# Surrogate-model predictions for possibly hypothetical materials (not first-principles results)

Calculations on BaY4Al5 (111) (P4/mmm) with ML-r2SCAN yield an E_surf of 1.02 J/m².
With ML-r²SCAN+U+rVV10, we obtain for BaCr2Nb2O11 (C2) a shear elastic modulus of 30.7 GPa.
With ML-r²SCAN+rVV10, we obtain for Pa-3 RuTe2(110) on P-4m2 Ga2AsP(112) [zincblende (110)], fit 4 (remark: this method failed a lab check) an interface separation energy of 1.12 J/m².
With ML-r²SCAN+rVV10 with HSE06 band edges, we obtain for the Pt (111)/rock salt-type BaO (001) interface an Ec − EF at the interface of 2.10 eV.
With ML-PBEsol with spin–orbit coupling, we obtain for Tb6Zr11Sn3SbN11 (P6_3/mcm) an electron-phonon resistivity at 300 K of 53 μΩ-cm.
Calculations on AgGaMo2O8 (C2/c) with ML-r2SCAN yield a hole effective mass mp* of 7.4 mₑ.
With ML-r²SCAN+rVV10, we obtain for a-Ge52As24Te17Sb7 (remark: a learned potential made the glass) a Young's modulus E of 44.9 GPa.
With ML-r2SCAN, we obtain for Sr3Mg2O5 (P21/m) a predicted energy gap of 3.56 eV.
Calculations on a-Si0.81Y0.15Mg0.04OxNy (N/(N+O) = 0.16) with ML-r2SCAN (remark: a learned potential made the glass) yield a static dielectric constant of 6.73.
Calculations on boron on the oxygen site in YTa3O9 (Cmc2_1) (in the growth regime where the defect forms most readily) with ML-r²SCAN with HSE06 band edges (remark: further charges may be stable) yield a defect formation enthalpy with the Fermi energy at midgap of 0.18 eV.
Calculations on Pt31GeS32 (Amm2) with ML-r2SCAN yield an electron effective mass of 0.97 mₑ.
Calculations on YGaO2 (P2_1) with ML-r²SCAN+rVV10 yield a heat of formation of -2.78 eV per atom.
With ML-r2SCAN, we obtain for Zn2C (0001) (P-3m1) a F adsorption energy (r2SCAN) of -0.79 eV.
With ML-r2SCAN, we obtain for LaAlIrO6 (P-31c) (at T = 300 K) a lattice thermal conductivity κl in the absence of isotopic disorder of 4.9 W/m-K.
With ML-PBEsol+U, we obtain for GeWO5 (I4/mmm) an ε∞ of 5.29.
With ML-r²SCAN+rVV10, we obtain for BeSi2Sb2 (110) (C2) an E_surf of 0.98 J/m².